## GeHfSe₄ [Pmn2₁]
ML-r2SCAN meta-GGA results
electronic permittivity by r2SCAN: 9.1

## Al₂SiO₅(101) with a Re(0001) overlayer
ML-r2SCAN+rVV10 with HSE06 band edges results
electron barrier: 2.83 eV

## GeO₄Ti [C2/c], v_O
ML-HSE06 hybrid DFT results
remark: further charges may be stable
transition level above valence band (+1/0): 3.24 eV

## Pd(110) [Fm3̄m]/Xe(100) [Fm3̄m]
ML-r2SCAN+rVV10 results
remark: this method failed a lab check
work of separation: 0.41 J/m²

## CrF₆NaTl₂ [Fm3̄m]
ML-r2SCAN+U results
remark: without LO-TO splitting
top optical phonon: 536 cm-1

## Ga₂Se₂Te [I4₁md], T = 300 K
ML-r2SCAN meta-GGA results
isotopically pure lattice thermal conductivity: 3.05 W/(m K)

## CoNi electrode on a-ZrO₂, interfacial oxygen 2 nm⁻²
ML-r2SCAN meta-GGA results
remark: a learned potential made the glass; this method failed a lab check
effective work function: 4.62 eV

## Fm-3m TaN(100) on Fm-3m SrO(100)
ML-r2SCAN+rVV10 with HSE06 band edges results
remark: this method failed a lab check
electron barrier: 0.82 eV

## Ba₃IrO₉Sc₂ [Immm]
ML-r2SCAN meta-GGA results
energy of formation: -2.84 eV/atom

## Ca5In2P6 [Pbam], In on Ca's site, in the growth that favours it most
ML-r2SCAN with HSE06 band edges results
remark: further charges may be stable
formation energy with Fermi level in mid gap: 0.96 eV

## Cu₃N₈Sc₄ [R3̄m]
ML-r2SCAN meta-GGA results
energy of formation: -0.80 eV/atom

## PbHf₀.₂₅Sn₀.₇₅O₃/La₀.₅Y₀.₅ScO₃ heterojunction, strained to BaSnO₃ (001)
an ML model of a dielectric-dependent hybrid + SOC results
remark: this method failed a lab check
electron barrier from the first layer into the second: 2.06 eV

## (100)-oriented MgSb₂Zr₂ surface [P4/mbm]
ML-r2SCAN+rVV10 results
surface energy: 1.14 J/m2

## TiHf4N3 [P63/mmc]
ML-r2SCAN meta-GGA results
shear modulus: 123 GPa

## F₆HgK₂Na [P2₁/c], v_K, defect formation energy minimized over growth conditions
ML-r2SCAN with HSE06 band edges results
remark: further charges may be stable
formation energy with Fermi level in mid gap: 1.25 eV

## Cr₂Fe₃MgMnO₂₄P₆ [P1]
ML-r2SCAN+U results
hole mass: 11.6 m_e

## AgGa₄P₃Se₂ [P2], Mg_Ga, defect formation energy minimized over growth conditions
ML-r2SCAN+rVV10 with HSE06 band edges results
remark: further charges may be stable
formation energy with Fermi level in mid gap: 0.64 eV

## AgLa₄NaO₈ [Cmmm]
ML-r2SCAN meta-GGA results
hole mass: 2.71 m_e

## CaCsF₇MgPd [Ccce]
ML-r2SCAN meta-GGA results
shear modulus: 27.7 GPa

## Zr6ZnGa [Pm-3], (312) surface
ML-r2SCAN meta-GGA results
surface energy: 1.82 J/m2

## Sb(011̄2)/1L Bi₂Se₃ contact
ML-r2SCAN+rVV10 results
unrelaxed work of separation: 0.34 J/m²

## (312̄)-oriented CuSr₃Zn₃ surface [C2/m]
ML-r2SCAN meta-GGA results
work function: 2.80 eV

## (010)-oriented CrIn₂Si₂ surface [C2/m]
ML-r2SCAN+rVV10 results
work function: 4.36 eV

## Ca₂O₆ScTa [P2₁/c]
ML-r2SCAN+rVV10 results
predicted band gap: 4.34 eV

## O₅VYZn [P2₁/c]
ML-r2SCAN meta-GGA results
mean electron mass: 4.8 m_e

## Ba₀.₅Ca₀.₅HfO₃/PbHfO₃ heterojunction, strained to KNbO₃ (001)
an ML model of a dielectric-dependent hybrid + SOC results
remark: this method failed a lab check
electron barrier from the first layer into the second: -1.82 eV

## Tb(VO)2(AsO4)2 [P21/c]
ML-r2SCAN+U results
mean electron mass: 8.2 m_e

## (100)-oriented GeHLa₃N₄ surface [I4̄]
ML-r2SCAN meta-GGA results
ionization energy: 3.62 eV

## a-B₂O₃/InP
ML-r2SCAN with hybrid band edges results
remark: a learned potential made the glass; this method failed a lab check
electron barrier: 5.00 eV

## CdMg₃Se₃Te [Cm]
ML-r2SCAN+rVV10 results
bulk modulus: 47.5 GPa

## CGa₃Lu₆ [P2₁/c]
ML-r2SCAN meta-GGA results
plasma frequency: 1.52 eV

## MgP₂RaSr [Cmc2₁]
ML-r2SCAN+rVV10 results
mean lattice thermal conductivity with one isotope of each element at 300 K by the Boltzmann equation in r2SCAN: 2.52 W/(m K)